Machine-learning estimates, not calculations

| formula | space group | case | theory | remark | result |
|---|---|---|---|---|---|
| cubic Y2O3 | Ia-3 | interstitial F next to interstitial vanadium (V, which isn't a vacancy) | ML-estimated hybrid DFT (HSE06) | - | binding energy (positive if they attract) (F_i(-1) + vanadium_i(-1) → F_i–vanadium_i(-2)) 0.02 eV |
| alpha-Al2O3 | R-3c | C on Al's site next to W on Al's site | ML-estimated hybrid DFT (HSE06) | shallow levels aren't counted | transition level above valence band (-3/-4) 6.8 eV |
| GaInO4Zn | P2/m | Lu_Ga-Ca_Zn associate, ordered alloy | surrogate hybrid DFT (HSE06) | shallow levels aren't counted | transition level above valence band (+1/0) 0.17 eV |
| zincblende GaP | F-43m | In_Ga-C_Ga associate | ML-predicted hybrid DFT (HSE06) | - | binding energy (positive if they attract) (Fermi level at mid-gap) 0.18 eV |
| zincblende InP | F-43m | Zr_In-Sb_In associate | ML-estimated hybrid DFT (HSE06) | shallow levels aren't counted | transition level above valence band (+3/+2) 0.54 eV |
| tetragonal O3SrTi | - | Co_i-Ta_Sr associate | ML-hybrid DFT (HSE06) | - | binding energy (positive if they attract) (Fermi level at mid-gap) 0.06 eV |
| hexagonal La2O3 | P-3m1 | C_i-Si_La associate | ML-predicted hybrid DFT (HSE06) | shallow levels aren't counted | transition level above valence band (+3/+1) 3.07 eV |
| monoclinic HfO2 | P21/c | Ca on Hf's site next to P on O's site | ML-predicted hybrid DFT (HSE06) | - | binding energy (positive if they attract) (Ca_Hf(-2) + P_O(-1) → Ca_Hf–P_O(-3)) -0.48 eV |
| zinc-blende ZnS | F-43m | Cu on Zn's site next to a vacancy of Zn | estimated hybrid DFT (HSE06) | - | binding energy (positive if they attract) (Fermi level at the valence band's top) 0.46 eV |
| cubic diamond (C) | - | Zn_C-N_C associate | ML-hybrid DFT (HSE06) | shallow levels aren't counted | transition level above valence band (0/-1) 1.77 eV |
| NiSi | Pnma | La migration by the vacancy mechanism, orthorhombic, on Si's site, paired with a vacancy of Si | estimated DFT (r2SCAN) | - | migration barrier 2.3 eV |
| anatase TiO2 | I41/amd | Ga on Ti's site next to Ta on Ti's site | ML-hybrid DFT (HSE06) | shallow levels aren't counted | transition level above valence band (+1/0) 0.65 eV |
| α-OSn | - | Li_i-Sb_Sn associate | ML-estimated hybrid DFT (HSE06) | - | binding energy (positive if they attract) (Fermi level at the conduction band's bottom) -0.18 eV |
| cubic BAs | F-43m | As on B's site next to Hf on B's site | estimated hybrid DFT (HSE06) | - | binding energy (positive if they attract) (between neutral defects) 0.23 eV |
| m-O2Zr | - | N_i-Ag_Zr associate | ML-estimated hybrid DFT (HSE06) | shallow levels aren't counted | transition level below conduction band (-1/-2) 2.43 eV |
| wurtzite GaN | - | Se_N-Mn_Ga associate | ML-estimated hybrid DFT (HSE06) | - | binding energy (positive if they attract) (Mn_Ga(+1) + Se_N(+1) → Mn_Ga–Se_N(+2)) 0.03 eV |
| N4Si3 | P6_3/m | Sc interstitial migration, β-phase, q=+1 | ML-estimated DFT (r2SCAN) | - | migration barrier 0.45 eV |
| 3C-SiC | F-43m | O on C's site next to interstitial Cl | ML-hybrid DFT (HSE06) | - | binding energy (positive if they attract) (O_C(+2) + Cl_i(+1) → O_C–Cl_i(+3)) -0.67 eV |
| β-Ga2O3 | C2/m | B on Ga's site next to B on Ga's site | surrogate hybrid DFT (HSE06) | shallow levels aren't counted | transition level below conduction band (+1/0) 3.24 eV |
| 2H-WS2 | P63/mmc | Na on W's site next to interstitial N | estimated hybrid DFT (HSE06) | - | binding energy (positive if they attract) (Na_W(-1) + N_i(+1) → Na_W–N_i(0)) 1.68 eV |
| wurtzite OZn | P6_3mc | F_i-N_O associate | ML-estimated hybrid DFT (HSE06) | - | binding energy (positive if they attract) (N_O(+1) + F_i(0) → N_O–F_i(+1)) 1.99 eV |
| Ge | Fd-3m | Sb interstitial migration, diamond-cubic, q=0 | ML-estimated hybrid DFT (HSE06) | - | migration barrier 0.64 eV |
| wurtzite BeO | P63mc | C on Be's site next to F on O's site | ML-predicted hybrid DFT (HSE06) | shallow levels aren't counted | transition level above valence band (-1/-2) 7.42 eV |
| zircon-type HfO4Si | - | Cl_i-Ta_Hf associate | surrogate hybrid DFT (HSE06) | shallow levels aren't counted | transition level above valence band (+2/+1) 2.78 eV |
| alpha-quartz SiO2 | P3221 | Na on Si's site next to interstitial Be | ML-hybrid DFT (HSE06) | shallow levels aren't counted | transition level above valence band (+1/0) 2.94 eV |
| diamond cubic Si | Fd-3m | Pd on Si's site next to interstitial Na | estimated hybrid DFT (HSE06) | shallow levels aren't counted | transition level above valence band (0/-1) 0.94 eV |
| ZnTe | F-43m | F migration by the vacancy mechanism, zinc-blende, on Te's site, paired with a vacancy of Te, charge +3 | ML-estimated DFT (r2SCAN) | - | migration barrier 1.42 eV |
| wurtzite AlN | P63mc | Mn on Al's site next to interstitial N | surrogate hybrid DFT (HSE06) | - | binding energy (positive if they attract) (Fermi level at the conduction band's bottom) -0.81 eV |
| SeZn | F-43m | P interstitial migration, zinc-blende, q=+1 | ML-DFT (r2SCAN) | - | migration barrier 0.78 eV |
| HfZrO4 | Pc | Ta migration by the interstitial mechanism, ordered ferroelectric, charge 0 | ML-estimated DFT (r2SCAN) | - | migration barrier 1.92 eV |
| rutile GeO2 | - | Sb_Ge-Li_Ge associate | estimated hybrid DFT (HSE06) | - | binding energy (positive if they attract) (between neutral defects) 3.61 eV |
| Ir | Fm-3m | As migration by the vacancy mechanism, fcc, on Ir's site, paired with a vacancy of Ir | surrogate DFT (r2SCAN) | - | migration barrier 1.95 eV |